These calculated values have been blurred a little, so none is exact

* diamond cubic Si (Fd-3m), Se on Si's site next to a vacancy of Si: approximate HSE complex binding energy (neutral defects, positive = bound) 2.9 eV
* h-BN, vacancy-H pair (V_N–H_i): approximate HSE complex binding energy ((V_N-H_i) (q = 0) from V_N (q = +1) + H_i (q = -1), positive = bound) 3.39 eV
* bixbyite In2O3 (Ia-3, #206), Ga-Zn pair (GaIn–ZnIn): approximate HSE complex binding energy (neutral defects, positive = bound) 0.26 eV
* bcc Mo, vacancy-assisted diffusion of substitutional Au on Mo sites: approximate r²SCAN three-dimensional migration energy 1.24 eV
* rutile SnO2 (P42/mnm, #136), N-H pair (N_O–H_i): approximate HSE (remark: N_O–H_i(+5) may not be converged; the host may rearrange around N_O–H_i(+5)) (2+/5+) defect level above the top of the valence band 0.03 eV
* HfO2 (Pca21), Ti on Hf's site next to Y on Hf's site: approximate HSE complex binding energy (Fermi energy at the conduction band edge, positive = bound) -0.11 eV
* C54 TiSi2, vacancy-assisted diffusion of substitutional Sn on Ti sites: approximate r²SCAN barrier to migration in the [1 0 1] direction 4.62 eV
* wurtzite BeO (P63mc, #186), beryllium divacancy (VBe–VBe): approximate HSE (remark: v_Be–v_Be can rearrange into a lower defect) (2-/1-) defect level above the top of the valence band 2.34 eV
* rutile GeO2 (P42/mnm), Sb on Ge's site next to interstitial H: approximate HSE complex binding energy (Fermi energy at the valence band edge, positive = bound) -0.38 eV
* diamond-cubic Ge (Fd-3m, #227), N-Si pair (NGe–SiGe): approximate HSE complex binding energy ((N_Ge-Si_Ge) (q = +1) from N_Ge (q = +1) + Si_Ge (q = 0), positive = bound) 0.54 eV
* hexagonal GaN, Mg-vacancy pair (MgGa–VN): approximate HSE complex binding energy (neutral defects, positive = bound) 3.74 eV
* zinc-blende SiC, Si-site Al (AlSi): approximate HSE (remark: Al_Si(0) may not be converged) acceptor ionization energy (1-/0) -0.03 eV